The following values are all machine-learning estimates of the named functional's results, rather than calculations or measurements. Some random noise has been added.

Next is interstitial H attached to a vacancy with two Si on neighbouring lattice sites in germanium, where ML-predicted HSE06 puts the trapping energy (energy released when the neutral cluster binds one more neutral interstitial) at 2.2 eV.
In the case of Sr(111) on ζ-Fe2N-type V2C(111) with S at 2.2 atoms per nm² trapped beneath the film (remark: not checked against measurements), the impurity-modified work of separation from ML-predicted r2SCAN is 1.5 J/m².
Within the ML-predicted r2SCAN approximation, the work of separation (relaxed separated slabs minus the joined interface, per unit area, with the impurity on its preferred side) for Zn(0001) deposited over Si impurities at 8.6e14 cm⁻² on TaB(111) (CrB structure) (remark: not checked against measurements) takes the value about 0.9 J/m².
For germanium containing substitutional Mn and interstitial Ru as nearest neighbours, we find the ML-predicted HSE06 defect binding energy (pair and separate parts all uncharged, positive means bound) to be about 1.8 eV.
In ML-predicted HSE06, the neutral-pair binding energy (positive when the pair is more stable than its separate neutral parts) associated with the nearest-neighbour pair of the V_Zn defect and the W-on-In substitution in crystalline InGaZnO4, with Ga and Zn ordered in rows is 2.5 eV.
In the ML-predicted HSE06 description of the first-neighbour pair formed by a vacancy on the F sublattice and an extra Pd atom between lattice sites in fluorite CaF2, the binding energy (drop in energy from two distant neutral defects to one neutral pair) is about 2.3 eV.
Density functional theory with ML-predicted r2SCAN puts the separation energy per unit area (after relaxation, impurity kept on the side that minimizes the energy) for the Cu(111)-on-rock salt-type CaO(001) interface carrying N at an areal density of 8.8 nm^-2 (remark: not checked against measurements) at 0.1 J/m².
We consider a vacancy decorated with one Te and three As on adjacent substitutional sites in silicon, for which the ML-predicted HSE06 total neutral-cluster binding energy is 8.13 eV.
In the case of Hf0.5Zr0.5O2 in hafnia's polar orthorhombic form, with Hf and Zr in alternate (001) planes containing interstitial Cr and a single Fe atom replacing Zr as nearest neighbours (remark: all defects neutral), the defect-defect binding energy from ML-predicted HSE06 is 6.72 eV.
